Properties predicted by machine learning for known or invented materials:

ML-r²SCAN+rVV10 gives Ag(001) on LiF(110) (rock salt structure) (remark: this method failed a lab check) a separation work of 0.48 J m⁻².